1L MoSSe (S side down) contacted by Al(100)
functional: ML-r2SCAN+rVV10
unrelaxed work of separation W_sep: 0.49 J/m²

1L MoSe2 contacted by W(110)
functional: ML-r2SCAN+rVV10
unrelaxed work of separation W_sep: 1.52 J/m²

1L PtTe2 contacted by ZrN(100)
functional: ML-r2SCAN+rVV10
unrelaxed work of separation W_sep: 1.38 J/m²

1L WSi2N4 contacted by TiC(100)
functional: ML-r2SCAN+rVV10
unrelaxed work of separation W_sep: 0.40 J/m²

monolayer InSe on Sb(0001)
functional: ML-r2SCAN+rVV10
unrelaxed work of separation W_sep: 0.23 J/m²

monolayer Sb2Te3 on Co(10-10)
functional: ML-r2SCAN+rVV10
unrelaxed work of separation W_sep: 2.26 J/m²

1L BiOBr contacted by TaSe2
functional: ML-r2SCAN+rVV10
unrelaxed work of separation W_sep: 0.23 J/m²

monolayer arsenene on ZrSiS
functional: ML-r2SCAN+rVV10
unrelaxed work of separation W_sep: 0.27 J/m²

1L HfS2 contacted by NbSe2
functional: ML-r2SCAN+rVV10
unrelaxed work of separation W_sep: 0.26 J/m²

monolayer SnS2 on Pt(110)
functional: ML-r2SCAN+rVV10
unrelaxed work of separation W_sep: 2.15 J/m²

1L GaS contacted by AuIn2(111)
functional: ML-r2SCAN+rVV10
unrelaxed work of separation W_sep: 0.28 J/m²

1L MoSi2N4 contacted by Pb(100)
functional: ML-r2SCAN+rVV10
unrelaxed work of separation W_sep: 0.28 J/m²

1L arsenene contacted by NbN(100)
functional: ML-r2SCAN+rVV10
unrelaxed work of separation W_sep: 1.36 J/m²

1L ZrS2 contacted by NiAl(110)
functional: ML-r2SCAN+rVV10
unrelaxed work of separation W_sep: 0.89 J/m²

1L PbI2 contacted by Nb2CS2
functional: ML-r2SCAN+rVV10
unrelaxed work of separation W_sep: 0.21 J/m²

monolayer SnO on Au(100)
functional: ML-r2SCAN+rVV10
unrelaxed work of separation W_sep: 1.31 J/m²

1L PtS2 contacted by VTe2
functional: ML-r2SCAN+rVV10
unrelaxed work of separation W_sep: 0.29 J/m²

monolayer PtSe2 on PtTe
functional: ML-r2SCAN+rVV10
unrelaxed work of separation W_sep: 0.35 J/m²

monolayer MoSSe (Se side down) on TaC(100)
functional: ML-r2SCAN+rVV10
unrelaxed work of separation W_sep: 0.64 J/m²

monolayer GaTe on HfTe2
functional: ML-r2SCAN+rVV10
unrelaxed work of separation W_sep: 0.23 J/m²

1L WSi2N4 contacted by Cu(111)
functional: ML-r2SCAN+rVV10
unrelaxed work of separation W_sep: 0.45 J/m²

1L HfSe2 contacted by Bi(0001)
functional: ML-r2SCAN+rVV10
unrelaxed work of separation W_sep: 0.29 J/m²

1L ZrNCl contacted by NbS2
functional: ML-r2SCAN+rVV10
unrelaxed work of separation W_sep: 0.24 J/m²

1L BiOCl contacted by W(100)
functional: ML-r2SCAN+rVV10
unrelaxed work of separation W_sep: 1.04 J/m²